formula, functional, remark, valence band discontinuity ΔE_v (positive if higher in the first layer) [eV]
BaTi0.5Ge0.5O3/NaSbO3 heterostructure (substrate: KTaO3(001)), an ML model of a dielectric-dependent hybrid + SOC, this method failed a lab check, 0.74
SrSn0.25Ti0.75O3/AgTaO3 heterostructure (substrate: CaHf0.25Ti0.75O3(001)), an ML model of a dielectric-dependent hybrid + SOC, this method failed a lab check, -0.83
CaSnO3/SrHf0.25Ti0.75O3 heterostructure (substrate: La0.5Y0.5ScO3(001)), an ML model of a dielectric-dependent hybrid + SOC, this method failed a lab check, -0.84
La0.5Bi0.5Al0.75Sc0.25O3/LaGaO3 heterostructure (substrate: La0.5Bi0.5Al0.75Sc0.25O3(001)), an ML model of a dielectric-dependent hybrid + SOC, this method failed a lab check, 0.52